Surrogate-model predictions

Within surrogate r2SCAN+rVV10, Cmc21 Ca3Ti2O7(100) on top of I-42d ZnGeP2(100) is found to have an ideal work of separation (W_sep) of 1.1 J m-2.
Pm-3n Nb3Sn(100) on P4/nmm ThOTe(001) was studied in surrogate r2SCAN+rVV10 (remark: this method failed a lab check: work of separation), where its ideal work of separation (W_sep) equals 1.2 J m-2.
Within surrogate r2SCAN+rVV10, R-3m LiRhO2(0001) on top of F-43m GaN(111)A is found to have an ideal work of separation (W_sep) of 2.5 J m-2.
Pnma Co2Si(100) on I4/mcm Ta5Si3(110) was studied in surrogate r2SCAN+rVV10, where its ideal work of separation (W_sep) equals 5.4 J m-2.
Within surrogate r2SCAN+rVV10, Pnma NiSi(001) on P-3m1 NiTe2(0001) is found to have an ideal work of separation (W_sep) of 1.2 J m-2.
Ti(0001) deposited on TiN(001) was studied in surrogate r2SCAN+rVV10 (remark: this method has passed no lab check, and failed one on pairs that react), where its separation work equals 3.2 J m-2.
Fm-3m Cu(100) on top of P42/mnm TaO2(110) was studied in surrogate r2SCAN+rVV10, where its ideal work of separation (W_sep) equals 1.5 J m-2.
Within surrogate r2SCAN+rVV10, R3m NiS(02-21) on top of P-3m1 CaMg2N2(0001) (remark: this method failed a lab check: work of separation) is found to have an ideal work of separation (W_sep) of 1.1 J m-2.